Surrogate-model predictions for known or invented materials

Task: estimate the ML-DFT-r2SCAN result for neutral V_{N} in rhombohedral scandium hafnium nitride (Sc₂Hf₅N₃) in R3̄m (N-rich regime).
Answer: formation energy 4.25 eV

Task: estimate the ML-r2SCAN+rVV10 result for V-terminated A15-type trivanadium silicide (001) covered by lead(001) (remark: this method failed a lab check).
Answer: work of separation 2.01 J m⁻²

Task: estimate the ML-DFT-r2SCAN result for a dilute Ru impurity in Au.
Answer: solution energy relative to the elemental solute 1.41 eV

Task: estimate the ML-r2SCAN+rVV10 result for amorphous Co₁₇Se₂₀S₆₃ (remark: a learned potential made the glass).
Answer: ΔE_form -0.12 eV/atom

Q: What does ML-r2SCAN with hybrid band edges give for a 1L-WSe₂ channel with an a-Sm₀.₇Sr₀.₃O₁.₃₅ dielectric (remark: a learned potential made the glass; this method failed a lab check; 4f levels left out)?
A: The band offset CBM(Sm₀.₇Sr₀.₃O₁.₃₅) − CBM(WSe₂) is 2.62 eV.

Task: estimate the ML-r2SCAN with HSE06 band edges result for lithium/3C-SiC(110) (remark: this method failed a lab check).
Answer: n-type Schottky barrier height 0.72 eV

Q: What does ML-DFT-r2SCAN give for a (1 0 0) slab of tetragonal niobium oxide (NbO₂) in I4₁/a (from the bulk band edges)?
A: The ionization potential (IP) is 4.58 eV.

Task: estimate the ML-DFT-r2SCAN result for rhombohedral Al₃Si₂As₃ in R3m.
Answer: ε_∞ (r2SCAN) 9.5

Q: What does ML-r2SCAN+rVV10 give for cubic calcium selenide (100) with a tetragonal magnesium fluoride (100) overlayer (remark: this method failed a lab check)?
A: The work of separation is 0.48 J m⁻².

Q: What does ML-r2SCAN+rVV10 with HSE06 band edges give for V_{In} in monoclinic In₃Ag₂P₃S₄ in P2₁ (growth conditions most conducive to defect formation) (remark: further charges may be stable)?
A: The formation energy for E_F in the middle of the band gap is 0.83 eV.

Task: estimate the ML-r2SCAN+rVV10 result for monoclinic Li₈Zn₂P₂Te₃ in Cc.
Answer: E_f -0.90 eV/atom

Q: What does ML-r2SCAN with HSE06 band edges give for Sn_{As} in tetragonal Cu₃AsS₄ (growth conditions most conducive to defect formation) (remark: further charges may be stable)?
A: The formation energy for E_F in the middle of the band gap is 0.35 eV.

Task: estimate the ML model of a learned potential result for amorphous Sr85As11Ti4 oxide.
Answer: mass density ρ_m 4.27 g/cc

Q: What does ML-r2SCAN+rVV10 give for 1L-GaTe on a niobium disulfide electrode?
A: The work of separation without relaxation is 0.29 J m⁻².

Task: estimate the ML-r2SCAN+rVV10 with HSE06 band edges result for Al(001) on Li2SiO3(100) (lithium metasilicate structure).
Answer: n-type Schottky barrier height 2.75 eV

Task: estimate the ML model of a learned potential result for amorphous (SiO₂)₀.₈₆₆(MgO)₀.₁₀₃(Sc₂O₃)₀.₀₃₁.
Answer: mass density ρ_m 2.30 g/cc